Properties predicted by machine learning for real and hypothetical materials:

formula	symmetry	functional	reflectance at a wavelength of 550 nm [%]
Al2Pd3	#12	ML-r2SCAN	54.5
CeY2Zn11In6	#123	ML-r2SCAN	64.5
Ca3La3As2P4	#65	ML-r2SCAN	31.9
HfScAg	#129	ML-r2SCAN	54.7
Mg2Ru9As	P4/mmm	ML-r2SCAN	68.3
Si28BC3	I-43m	ML-r2SCAN	37.2
Ta2Nb3Mn	#65	ML-r2SCAN	58.7
F2Co2Pt	P4/mbm	ML-r2SCAN	44.8
NaMnOIr	#129	ML-r2SCAN	42.3
Ca8CeRh2	#12	ML-r2SCAN	54.5
La2YZn4OsPd6	#224	ML-r2SCAN	51.3
LaScCu4Al2	#187	ML-r2SCAN	51.5
Ba5Al5Pb	#187	ML-r2SCAN	49.7
La2Ni2Zr	Cmmm	ML-r2SCAN	57.7
Zn2MnZr9	#123	ML-r2SCAN	59.7
LaMg16Zn12	#217	ML-r2SCAN	80.0
PrPtAsS	#160	ML-r2SCAN+rVV10	36.0
Ca8Pd2Au	#8	ML-r2SCAN	66.6
La3RhAl3	#12	ML-r2SCAN	56.4
Y6Pd3P2S	#12	ML-r2SCAN	33.9
CoIrCuSn	#216	ML-r2SCAN	55.8
ZrAlSi	#187	ML-r2SCAN	51.8
La2NiLi2	#64	ML-r2SCAN	58.0
Sc5RuS5	#12	ML-r2SCAN	31.9
NdErNi	#63	ML-r2SCAN	55.9
La2Rh3ZnBi4	#115	ML-r2SCAN	46.6
La2Zn2InGa	P3m1	ML-r2SCAN	55.9
TiMnSi	#189	ML-r2SCAN	53.1
LaPd3In	#63	ML-r2SCAN	50.0
Ca2ScAg	#44	ML-r2SCAN	59.5
YFe4Ge	#216	ML-r2SCAN	57.5
Hf2Ga3Au	Cmmm	ML-r2SCAN	53.0